Estimates from a network trained on simulations for known or invented materials

formula, theory, remark, static relative permittivity
"melt-quenched amorphous Ga2O3-Al2O3-GeO2 (41.3 mol% Ga2O3 and 16.5 mol% GeO2, balance Al2O3)", ML-r2SCAN, a learned potential made the glass, 9.9
"melt-quenched amorphous HfO2-Ga2O3-GeO2 (23.5 mol% Ga2O3 and 23.5 mol% GeO2, balance HfO2)", ML-r2SCAN, a learned potential made the glass, 13.7
glassy Zr₃₇.₆La₁.₆O₂₇.₄N₃₃.₅, ML-r2SCAN, a learned potential made the glass, 30.0
amorphous Ge31P41S28, ML-r2SCAN, a learned potential made the glass, 13.5
amorphous Sb50Zn50 oxide, ML-r2SCAN, a learned potential made the glass, 14.6
amorphous Sn57Ga29Co14 oxide, ML-r2SCAN, a learned potential made the glass, 13.8
amorphous Ge90Ti10 oxide, ML-r2SCAN, a learned potential made the glass, 6.12
melt-quenched amorphous HfO2-doped Al2O3 (3.9 mol% HfO2), ML-r2SCAN, a learned potential made the glass, 8.8